Estimated by a model fitted to DFT

estimated r²SCAN+rVV10 gives NiSi(001) [Pnma] covered by Ta₂Si(112) [I4/mcm] a W_sep of 4.49 J/m^2. estimated r²SCAN+rVV10 gives Li₂Se(110) [Fm3̄m] covered by NiSi(111) [Pnma] (remark: this method failed a lab check: work of separation) a W_sep of 1.29 J/m^2. estimated r²SCAN+rVV10 predicts that TiRu(110) [Pm3̄m] covered by YSi(001) [Cmcm] has a W_sep of 2.96 J/m^2. estimated r²SCAN+rVV10 gives Ca₃BN₃(110) [P4/mmm] covered by CuAl(101̄) [C2/m] (remark: this method failed a lab check: work of separation) a W_sep of 1.59 J/m^2. estimated r²SCAN+rVV10 predicts that ZrTe(101̄0) [P6̄m2] covered by Ti₅Al₂C₃(0001) [R3̄m] has a W_sep of 2.6 J/m^2. estimated r²SCAN+rVV10 predicts that R32 Ni3Se2(10-11) on P6422 TaSi2(0001) has a W_sep of 2.31 J/m^2. estimated r²SCAN+rVV10 predicts that CoCr₂O₄(110) [Fd3̄m] covered by Ni(110) [Fm3̄m] (remark: this method failed a lab check: work of separation) has a W_sep of 1.65 J/m^2. estimated r²SCAN+rVV10 gives C2221 Y3TaO7(100) on F-43m TiPtGe(110) a W_sep of 1.93 J/m^2. estimated r²SCAN+rVV10 gives P2/c InTaO4(010) on R-3m BaNiF6(10-10) a W_sep of 0.56 J/m^2. estimated r²SCAN+rVV10 predicts that Fd-3m LiGa(110) on Immm RbO(011) (remark: this method failed a lab check: work of separation) has a W_sep of 0.52 J/m^2. estimated r²SCAN+rVV10 predicts that TeO₃(112̄0) [R3̄c] covered by LiH(100) [Fm3̄m] has a W_sep of 3.1 J/m^2. estimated r²SCAN+rVV10 gives CaP(101̄0) [P6̄2m] covered by Ga₂O₃(100) [C2/m] a W_sep of 1.11 J/m^2. estimated r²SCAN+rVV10 predicts that PdCoO₂(011̄2) [R3̄m] covered by Zr₅Te₆(101̄1) [P3̄m1] has a W_sep of 1.53 J/m^2. estimated r²SCAN+rVV10 predicts that YCu₅(0001) [P6/mmm] covered by TiW(111) [Fd3̄m] [bcc (111)] has a W_sep of 3.57 J/m^2. estimated r²SCAN+rVV10 gives Fe(110)/Al₂O₃(112̄0) (corundum type) (remark: this method failed a lab check: a work of adhesion's change between two substrates) a W_sep of 1.99 J/m^2. estimated r²SCAN+rVV10 gives GeS(001) [Pnma] covered by ZrMo₂(100) [Fd3̄m] (remark: this method failed a lab check: work of separation) a W_sep of 3.13 J/m^2. estimated r²SCAN+rVV10 gives KAuO₂(011) [Pmmm] covered by InSb(110) [F4̄3m] a W_sep of 0.56 J/m^2. estimated r²SCAN+rVV10 gives Na₂O(111) [Fm3̄m] covered by Mg₂PN₃(100) [Cmc2₁] a W_sep of 0.59 J/m^2. estimated r²SCAN+rVV10 predicts that Hf₅Si₃(101̄0) [P6₃/mcm] covered by Cr₃Si(110) [Pm3̄n] has a W_sep of 4.89 J/m^2. estimated r²SCAN+rVV10 gives Ca₃VN₃(001) [Cmcm] covered by CuInS₂(110) [I4̄2d] a W_sep of 1.41 J/m^2. estimated r²SCAN+rVV10 gives Pm-3m ScF3(100) on P-4m2 InGaAs2(100) [zincblende (110)] a W_sep of 0.6 J/m^2. estimated r²SCAN+rVV10 predicts that HfSe₂(0001) [P3̄m1] covered by ScSe(100) [Fm3̄m] (remark: this method failed a lab check: work of separation) has a W_sep of 0.55 J/m^2. estimated r²SCAN+rVV10 gives TiIr₃(110) [Pm3̄m] covered by NbIr₃(111) [Pm3̄m] a W_sep of 4.97 J/m^2. estimated r²SCAN+rVV10 predicts that Cu₂GeS₃(010) [Cc] covered by Ti₅Si₃(101̄0) [P6₃/mcm] (remark: this method failed a lab check: work of separation) has a W_sep of 3.18 J/m^2.